Approximate values: calculated results with some random noise added.

The short answer is that the approximate r2SCAN segregation energy at the deepest site for phosphorus in hexagonal close-packed cobalt at 800 K is about -0.30 eV.
The approximate r2SCAN data give the segregation energy at the deepest site for Ge solute in Au at 650 K as -0.52 eV.
The value we adopt for the approximate r2SCAN segregation energy at the deepest site of Fe solute in Cu at 450 K is about 0.1 eV.
For Co solute in Cu at 550 K, the segregation energy at the deepest site at the approximate r2SCAN level of theory is 0.1 eV.
The segregation energy at the deepest site obtained with approximate r2SCAN for H solute in Ru at 850 K is -0.3 eV.
Next is Na solute in Ni at 700 K, where approximate r2SCAN puts the segregation energy at the deepest site at -1.1 eV.
If approximate r2SCAN is used for Bi solute in Cu at 600 K, the resulting segregation energy at the deepest site is -1.3 eV.
Entry for Y solute in Rh at 850 K: approximate r2SCAN segregation energy at the deepest site = -1.45 eV.
The segregation energy at the deepest site for Ga in Co at 750 K, according to approximate r2SCAN, is -0.47 eV.
Based on approximate r2SCAN, the segregation energy at the deepest site for F in Pd at 700 K is estimated at -0.90 eV.
Applied to Na in Ru at 800 K, approximate r2SCAN gives the segregation energy at the deepest site as -1.24 eV.
For Li solute in Co at 450 K, the approximate r2SCAN segregation energy at the deepest site is -0.49 eV.
Note that the approximate r2SCAN segregation energy at the deepest site for Zn solute in Ag at 550 K is about -0.25 eV.
Within approximate r2SCAN, the segregation energy at the deepest site for Tc solute in W at 400 K comes to -0.73 eV.
Turning to B solute in W at 600 K, the approximate r2SCAN segregation energy at the deepest site amounts to -4.76 eV.
